Approximate values: calculated results with some random noise added.

As for a film of β-Ba2TiO4(001) on stannite Ag2ZnSnS4(110), the Ev(Ba2TiO4) - Ev(Ag2ZnSnS4) with approximate r2SCAN+rVV10 with HSE06 band edges comes out at about -1.33 eV.
For the segregation energy relative to bulk germanium for Te substituting for Ge or Si at the interface between Si0.5Ge0.5 and the Ge(001) substrate (sheet concentration of 0.78×10¹⁴ atoms/cm²) (remark: the alloy is an ordered stand-in), the approximate DFT (r2SCAN) value is about -0.21 eV.
Next is Sb in place of As at the interface of AlAs on GaAs(001) (1.56×10¹⁴ per cm²), where approximate DFT (r2SCAN) puts the site energy when replacing arsenic in the second atomic layer of AlAs, with the main interface site taken as zero at about 0.3 eV.
Note on Mg(Ti)–N(O) in anatase TiO2 (I41/amd, no. 141): metastable transition level ε(+1/0) measured from the VBM with approximate hybrid DFT (HSE06) is 2.1 eV.
Turning to Cl diffusing interstitially in hexagonal BN (q = +1) (remark: The lowest form's or the saddle's largest moves, in the smaller cell and then in HSE06, add up to over 0.8 Å, so HSE06's value is less sure), the approximate DFT (r2SCAN) energy barrier for migration within the (0 0 1) plane amounts to about 0.32 eV.
The energy change on segregation from the bulk for Ga replacing Si in atomic layer 3 of the interface between amorphous Ti0.50(Si,Ge)0.50 and Si0.5Ge0.5 (site 3, coordinated to 4 Si, wide sample 6), according to approximate r2SCAN (Ansatz, unrelaxed), is about 0.08 eV.
The approximate HSE06 with spin–orbit coupling prediction for the Ev(CdTe) - Ev(Hg0.5625Mg0.4375Te) of the CdTe/HgMgTe (56.25% Hg) heterojunction on a (001) CdTe substrate is about -0.10 eV.
System: the InAs/GaSb(001) interface; functional: approximate DFT (r2SCAN); Ec(InAs) - Ec(GaSb): -0.8 eV.
For the O-terminated diamond(110)/ZrCu5 interface (remark: this method failed its lab check), we find the approximate r2SCAN with HSE06 band edges n-type Schottky barrier to be about 4.04 eV.
Within the approximate HSE06 (VASP, unrelaxed) approximation, the energy change on segregation from the bulk for Ga for Si in plane 3 (site 3, with 4 Si as neighbours) at a contact of amorphous Ni0.50Si0.50 on Si, sample 4 takes the value -0.01 eV.
This section concerns B incorporated on Ga or In sites at the In0.5Ga0.5P/GaAs(001) heterojunction interface (sheet concentration of 1.56×10¹⁴ atoms/cm²), whose partition energy in In0.5Ga0.5P relative to GaAs in approximate hybrid DFT (HSE06) is about -0.09 eV.
If you need the interfacial work of separation for cubic TiW(100) [bcc (100)] deposited on cubic MgSe2(100) (remark: this method failed a lab check: work of separation), approximate r2SCAN+rVV10 gives 3.5 J m-2.
Applied to Ru migration by the vacancy mechanism in Ti (P63/mmc, hcp, on Ti's site, paired with a vacancy of Ti), approximate DFT (r2SCAN) gives the migration barrier for 3D diffusion as 0.98 eV.
For the segregation energy E_seg from the In0.5Ga0.5As interior of the C-on-As substitutional defect at the interface of In0.5Al0.5As on (001)-oriented In0.5Ga0.5As (sheet concentration of 1.44×10¹⁴ atoms/cm²), approximate hybrid DFT (HSE06) yields -0.17 eV.
Modelling Al(Zr)–Y(Hf) in ordered Hf0.5Zr0.5O2 (Pc, no. 7, long-range-ordered alloy) with approximate PBE0, one finds that the transition level ε(0/−2) measured from the VBM is about 1.6 eV.
Entry for V3Pd on ZnO(0001) (remark: this method failed its lab check): approximate r2SCAN with HSE06 band edges n-type Schottky barrier = about -1.01 eV.
For a system consisting of a cubic YMg(110)/tetragonal MgAs4(103) stack (remark: this method failed a lab check: a barrier's change between two metals on one substrate), the approximate r2SCAN+rVV10 with HSE06 band edges n-type Schottky barrier is 0.86 eV.
